Neural-network predictions for materials that may not exist (not first-principles results):

[ML-r2SCAN] orthorhombic ErPdAl2(010) slab in Cmcm, no. 63: specific surface energy = 1.48 J/m²
[ML-r2SCAN with HSE06 band edges] film of tantalum digermanide on 6H-SiC(0001) (remark: this method failed a lab check): electron barrier height = 1.12 eV
[ML-r2SCAN] orthorhombic V2NiAs5(100) slab in Pnma, no. 62: specific surface energy = 1.15 J/m²
[ML-r2SCAN] rhombohedral Cu2Mg11Zn15Te27 in R3m, no. 160: incompressibility = 45.0 GPa